Surrogate-model predictions

θ-alumina, complex of a Sc substitutional on Al and a Re substitutional on Al (Sc(Al)–Re(Al)) by ML-HSE06 hybrid DFT → pairing energy for neutral pair from neutral constituents (energy cost of separating the pair) 0.21 eV
HfO2 in Pca21, Se on O's site next to interstitial H by ML-predicted HSE06 hybrid DFT (remark: shallow levels aren't counted) → (+1/+3) defect level above the top of the valence band 1.62 eV
hexagonal boron nitride, complex of an interstitial Li atom and an interstitial Fe atom (Li(i)–Fe(i)) by ML-estimated HSE06 hybrid DFT → pairing energy for Fe(i)^{0} + Li(i)^{+1} -> (Fe(i)–Li(i))^{+1} (energy cost of separating the pair) 0.57 eV
zinc selenide (ZnSe), complex of a Se vacancy defect and a Sc substitutional on Zn (Vac(Se)–Sc(Zn)) by estimated HSE06 hybrid DFT (remark: shallow levels aren't counted) → (+1/+3) defect level above the top of the valence band 0.84 eV
4H-silicon carbide, complex of an interstitial Li atom and an interstitial H atom (Li(i)–H(i)) by estimated HSE06 hybrid DFT → pairing energy for neutral pair from neutral constituents (energy cost of separating the pair) 3.14 eV
silicon (Si), complex of an interstitial Cr atom and Se on a lattice site (Cr(i)–Se(Si)) by surrogate HSE06 hybrid DFT → pairing energy for neutral pair from neutral constituents (energy cost of separating the pair) 0.98 eV
gallium arsenide (GaAs), diffusion of As-site F via As vacancies, singly positive by ML-predicted HSE06 hybrid DFT → migration barrier 2.58 eV
gallium phosphide (GaP), diffusion of interstitial Au, singly positive by estimated r2SCAN meta-GGA → migration barrier 0.51 eV
β-gallium oxide, complex of a Mo substitutional on Ga and a Mo substitutional on Ga (Mo(Ga)–Mo(Ga)) by ML-predicted HSE06 hybrid DFT → pairing energy for Mo(Ga)^{+1} + Mo(Ga)^{+2} -> (Mo(Ga)–Mo(Ga))^{+3} (energy cost of separating the pair) -0.65 eV
ZrO2 in P42/nmc, In migration by the interstitial mechanism, tetragonal, charge +3 by ML-r2SCAN meta-GGA → migration barrier 1.77 eV
gallium nitride (GaN), complex of a Ti substitutional on Ga and a Sc substitutional on Ga (Ti(Ga)–Sc(Ga)) by ML-predicted HSE06 hybrid DFT → pairing energy for Fermi energy at the valence band edge (energy cost of separating the pair) 0.13 eV
fluorite ceria, complex of an interstitial Cu atom and a Sn substitutional on Ce (Cu(i)–Sn(Ce)) by estimated HSE06 hybrid DFT → pairing energy for Sn(Ce)^{-1} + Cu(i)^{0} -> (Sn(Ce)–Cu(i))^{-1} (energy cost of separating the pair) 0.79 eV